| crystal | symmetry | functional | shear modulus of elasticity [GPa] |
|---|---|---|---|
| monoclinic Hf12Ta4PdCo2 | C2/m | ML-r2SCAN+rVV10 | 59 |